Predictions of a model fitted to DFT for possibly hypothetical materials

Sr2Pd3Au [R-3m]
functional: ML-DFT (r2SCAN)
Debye velocity: 2.16 km s⁻¹

tetragonal Na2MgF4 [I4/mmm]
functional: ML-DFT (r2SCAN)
Debye velocity: 3.88 km s⁻¹

cubic KCa4B3N6 [Im-3m]
functional: ML-DFT (r2SCAN)
Debye velocity: 4.61 km s⁻¹

tetragonal CaLa2BaN [P4/mmm]
functional: ML-r2SCAN+rVV10
Debye velocity: 2.44 km s⁻¹

cubic HfLu3Rh4 [Pm-3m]
functional: ML-DFT (r2SCAN)
Debye velocity: 1.85 km s⁻¹

orthorhombic AgInHfSe3 [Cmcm]
functional: ML-DFT (r2SCAN)
Debye velocity: 1.89 km s⁻¹

orthorhombic LiGeIrS4 [Imma]
functional: ML-DFT (r2SCAN)
Debye velocity: 3.26 km s⁻¹

tetragonal NbGeTe [I4/mmm]
functional: ML-r2SCAN+rVV10
Debye velocity: 2.58 km s⁻¹